Estimated by a model fitted to DFT

θ-Al2O3, nearest-neighbor pair of a Cl interstitial and B at an Al site | ML-estimated HSE06 (remark: shallow levels aren't counted) | transition level above valence band (0/-1): 4.1 eV
polar orthorhombic HfO2, Sn occupying one Hf site paired with B occupying one Hf site at nearest-neighbour distance | ML-HSE06 (remark: shallow levels aren't counted) | +1/0 thermodynamic level (from VBM): 0.86 eV